# Output of a DFT surrogate

With ML-r2SCAN+rVV10, quasi-harmonic to first order, we obtain for CuInAsS (space group P3m1) a mean linear thermal expansion coefficient at 300 K from r2SCAN of 7.6 ppm/°C.